Estimates, from a fitted model

entry: Na2ZrTe3 | ML-estimated highest phonon frequency | 216 cm⁻¹
entry: Ge3Sn | ML-estimated highest phonon frequency | 297 cm⁻¹